These calculated values have been blurred a little, so none is exact

approximate HSE06 run on polar orthorhombic HfO2, complex of a single F atom replacing O and a single C atom replacing O at nearest-neighbour separation (remark: the host may rearrange around C_O–F_O(+7); C_O–F_O(+7) may not be converged; the host may rearrange around C_O–F_O(+5); C_O–F_O(+5) may not be converged) finished: +7/+5 charge-state transition energy above the VBM = 1.89 eV